Output of a DFT surrogate for real and hypothetical materials (not first-principles results).

[ML-r2SCAN] crystalline Al3WN4 on HfSiO4, with 2 O/nm² at the interface (remark: a learned potential made the glass; this method failed a lab check): effective gate work function φ_m,eff = 4.17 eV
[ML-r2SCAN] Fe3Ru on amorphous HfO2 (remark: a learned potential made the glass; this method failed a lab check): effective gate work function φ_m,eff = 4.27 eV